Machine-learning estimates, not calculations

Compound; Space group; Case; Functional; Migration barrier [eV]
GaP; F-43m; N migration by the vacancy mechanism, zinc-blende, on P's site, paired with a vacancy of P, charge -1; surrogate DFT-r2SCAN; 2.69
ZnTe; F-43m; Mn migration by the interstitial mechanism, zinc-blende, charge +3; surrogate DFT-r2SCAN; 0.85
4H-carborundum; -; interstitial As (As_i) diffusion, q = +2; ML-estimated DFT-r2SCAN; 2.27
rutile tin(IV) oxide; -; interstitial Pt (Pt_i) diffusion, q = +1; surrogate DFT-r2SCAN; 0.65
bulk 2H-moly disulfide; -; interstitial H (H_i) diffusion, q = +1; ML-estimated DFT-r2SCAN; 0.55
tetragonal zirconium(IV) oxide; -; interstitial W (W_i) diffusion, q = +6; ML-predicted DFT-r2SCAN; 2.65
α-quartz germanium(IV) oxide; -; interstitial Co (Co_i) diffusion, q = +1; ML-estimated DFT-r2SCAN; 0.31
corundum aluminum(III) oxide; -; O-vacancy-assisted migration of O-site I, q = -1; ML-DFT-HSE06; 5.22
cuprite red copper oxide; -; interstitial N (N_i) diffusion, q = -1; estimated DFT-r2SCAN; 0.99
monoclinic hafnium(IV) oxide; -; interstitial Fe (Fe_i) diffusion, q = +1; ML-predicted DFT-r2SCAN; 2.86
zinc-blende boron nitride; -; interstitial K (K_i) diffusion, q = +1; surrogate DFT-r2SCAN; 1.86
zinc-blende ZnS; -; S-vacancy-assisted migration of S-site F, q = +3; ML-DFT-r2SCAN; 1.63